Surrogate-model predictions

The C$_{\mathrm{Si}}$–Pt$_{\mathrm{Si}}$ center in 4H-SiC in P6$_{3}$mc was studied in surrogate HSE06 (remark: shallow levels aren't counted), where its E(-/0) - E$_{VBM}$ equals 1.5 eV.
Within surrogate HSE06, the v$_{\mathrm{Si}}$–Na$_{\mathrm{i}}$ center in diamond cubic Si in Fd$\bar{3}$m (remark: shallow levels aren't counted) is found to have an E(2-/-) - E$_{VBM}$ of 1 eV.
The Cd$_{\mathrm{Si}}$–F$_{\mathrm{O}}$ center in alpha-quartz SiO$_{2}$ in P3$_{2}$21 was studied in surrogate HSE06 (remark: shallow levels aren't counted), where its E(-/0) - E$_{VBM}$ equals 1.68 eV.
Within ML-HSE06, the Ga$_{\mathrm{O}}$–Li$_{\mathrm{i}}$ center in alpha-Al$_{2}$O$_{3}$ in R$\bar{3}$c (remark: shallow levels aren't counted) is found to have an E(+/2+) - E$_{VBM}$ of 3.17 eV.